V-phase Al5Cu6Mg2 | ML-DFT-r2SCAN | unscreened plasma frequency: 4.04 eV
hexagonal S2Ti (space group P63/mmc) | ML-DFT-r2SCAN | r2SCAN-calculated ε_inf: 13.2
amorphous Si79Al12Zr9 oxynitride with 34% N | ML-r2SCAN with HSE06's shift (remark: a learned potential made the glass; this method failed a lab check) | predicted Tauc gap: 4.18 eV
Pnma TiSi(210) on F-43m AlSb(110) | ML-r2SCAN+rVV10 with HSE06 band edges (remark: this method failed a lab check) | Schottky barrier height for electrons: 0.87 eV